Compound, Method, Remark, n-type Schottky barrier height [eV]
Pd3Sn (110)/ScAl3N4 (010) [wurtzite (11-20)], ML-r²SCAN+rVV10 with HSE06 band edges, this method failed a lab check, 2.8
Fm-3m Cu(111) on P-3m1 MgCl2(0001), ML-r²SCAN+rVV10 with HSE06 band edges, this method failed a lab check, 2.3
Cu3Al (001)/cubic C (111), ML-r²SCAN+rVV10 with HSE06 band edges, this method failed a lab check, 4.4
AlB2-type YSi2 (10-10)/Sb2AsS2 (20-1), ML-r²SCAN+rVV10 with HSE06 band edges, this method failed a lab check, 0.5
C2/m Ni3Sn4(100) on R-3 La4Ti3O12(0001), ML-r²SCAN+rVV10 with HSE06 band edges, this method failed a lab check, 0.8
"NbSe2 (0001)/AlNbO4 (20-1), coincidence cell 3", ML-r²SCAN+rVV10 with HSE06 band edges, this method failed a lab check, 3.7
TaNi2 (001)/RbBr (110), ML-r²SCAN+rVV10 with HSE06 band edges, this method failed a lab check, 1.7
LaZn (111)/4H SiC (11-20), ML-r²SCAN+rVV10 with HSE06 band edges, this method failed a lab check, 1.9
Cr3Si (110)/K2Te (110), ML-r²SCAN+rVV10 with HSE06 band edges, this method failed a lab check, 0.4
NbB2 (0001)/Ba4As2O (001), ML-r²SCAN+rVV10 with HSE06 band edges, this method failed a lab check, 0.3
"Pt2Si (112)/SiC (111)B (F-43m), coincidence cell 2", ML-r²SCAN+rVV10 with HSE06 band edges, this method failed a lab check, 0.8
P-62m Pd2Si(10-10) on P21/m PbTi3O7(001), ML-r²SCAN+rVV10 with HSE06 band edges, this method failed a lab check, 0.8
ZrSi2 (001)/As2Te3 (001), ML-r²SCAN+rVV10 with HSE06 band edges, this method failed a lab check, 0.2
TaRu (101)/InNbO4 (110), ML-r²SCAN+rVV10 with HSE06 band edges, this method failed a lab check, 0.7
Pnma HfSi(001) on I-42d MgSiAs2(001), ML-r²SCAN+rVV10 with HSE06 band edges, this method failed a lab check, 0.9
"I41/amd YSi2(001) on P-4m2 InGaP2(001) [zincblende (100)], fit 4", ML-r²SCAN+rVV10 with HSE06 band edges, this method failed a lab check, 1.1